Predictions of a model fitted to DFT for materials that may not exist (not first-principles results):

Calculations on tetragonal SrCr2CdO8 (I4_1/amd, no. 141) with ML-PBEsol+U yield an electronic permittivity of 3.98. Calculations on hexagonal BaSrSb (10-12) (P6_3/mmc, no. 194) with ML-r2SCAN yield a work function of 2.48 eV. With an ML model of a learned potential, we obtain for amorphous Y60Si28La12 oxynitride with 34% N a density of 4.81 g/cm³. Calculations on Pt6GaAl (Fm-3m) with ML-r2SCAN yield a shear modulus of 88 GPa. Calculations on hexagonal Nb2CIn (P6_3/mmc, no. 194) with ML-r2SCAN yield a shear modulus of 98 GPa. With ML-r2SCAN+rVV10 with HSE06 band edges, we obtain for I4/m Nb4N5(100) on P-1 Te3SeO8(001) (remark: this method failed a lab check) an electron barrier of 1.12 eV. With ML-r2SCAN+rVV10, we obtain for rhombohedral MgMo6O12 (R-3, no. 148) a mean electron mass of 9.4 electron masses. With ML-r2SCAN, we obtain for the interface between CrPt and HfO2 (remark: a learned potential made the glass; this method failed a lab check) an effective work function of 4.36 eV.